About these data: all values are estimated by a machine-learned model of the named method and are neither calculated nor measured. Some random noise has been added.

The value we adopt for the surrogate HSE06 defect-defect binding energy of monolayer WSe2 with an added Hf atom on top of the layer sitting right next to the Ni adatom (remark: all defects neutral) is 2.0 eV.
Within surrogate HSE06, the neutral-pair binding energy (positive when the pair is more stable than its separate neutral parts) for a pair of adjacent defects in bulk hexagonal BN comprising W on the B sublattice and a vacant N site comes to about 4.1 eV.
This section concerns a complex of a single Au atom replacing Al and one Ru atom in place of a host La atom at nearest-neighbour separation in LaAlO3, whose pair binding energy (energy of the isolated neutral defects minus that of the neutral pair) in surrogate HSE06 is 0.4 eV.
When a pair of adjacent defects in bulk 2H-MoS2 comprising a vacancy on the S sublattice and the C_Mo substitutional defect is treated with surrogate HSE06, the pair binding energy (neutral charge states, negative if unbound) is 1.5 eV.
Note that the surrogate HSE06 binding energy (drop in energy from two distant neutral defects to one neutral pair) for interstitial B adjacent to F at an interstitial site in 4H-SiC is 2.99 eV.
Within surrogate HSE06, the defect binding energy (pair and separate parts all uncharged, positive means bound) for Cr substituting for W paired with Ge substituting for W at nearest-neighbour distance in bulk 2H-WSe2 comes to 0.7 eV.
Note on the W-on-Zr substitution with the N_O substitutional defect as its nearest neighbour in monoclinic ZrO2: pair stabilization energy (energy saved by combining two neutral defects into a neutral complex) with surrogate HSE06 is 2.1 eV.
Surrogate HSE06 predicts the pairing energy (isolated neutral defects minus neutral pair, positive if bound) for Se substituting for O adjacent to interstitial Cu in bixbyite In2O3 to be -0.3 eV.
For the first-neighbour pair formed by a single Ru interstitial and substitutional Re on the Zr site in zircon, ZrSiO4, the surrogate HSE06 neutral complex binding energy is 5.0 eV.
